| crystal | theory | remark | result |
|---|---|---|---|
| film of KCl(100) on CuInS2(110) | ML-r²SCAN+rVV10 with HSE06 band edges | - | valence-band offset (KCl minus CuInS2) -2.95 eV |
| film of LaN(100) on KNdTe2(10-14) | ML-r²SCAN+rVV10 with HSE06 band edges | 4f levels left out | valence-band offset (LaN minus KNdTe2) -0.10 eV |
| film of YCuO2(10-10) on MnSe(100) | ML-r²SCAN+rVV10 with HSE06 band edges | - | valence-band offset (YCuO2 minus MnSe) -1.63 eV |
| film of Ca2SnO4(010) on LaBO3(011) | ML-r²SCAN+rVV10 with HSE06 band edges | - | valence-band offset (Ca2SnO4 minus LaBO3) 0.48 eV |
| R-3 MgPSe3(0001) on P-3m1 Nd2O3(01-11), fit 2 | ML-r²SCAN+rVV10 with HSE06 band edges | 4f levels left out | valence-band offset (MgPSe3 minus Nd2O3) -0.52 eV |
| F-43m BAs(110) on Pnma Ca2Ge(100) | ML-r²SCAN+rVV10 with HSE06 band edges | - | valence-band offset (BAs minus Ca2Ge) -0.69 eV |
| film of SnO2(101) on CaO2(001) | ML-r²SCAN+rVV10 with HSE06 band edges | - | valence-band offset (SnO2 minus CaO2) -1.38 eV |
| film of cubic GeTe(111) on In2Ge2O7(010) | ML-r²SCAN+rVV10 with HSE06 band edges | - | valence-band offset (GeTe minus In2Ge2O7) 3.88 eV |